ML estimates (not simulated directly).

1. Cd8Zn3OsTe12 in P1: ML-HSE06 electronic permittivity 7.73
2. HfHgTe in Cmcm: ML-r²SCAN+rVV10 bulk modulus 49.9 GPa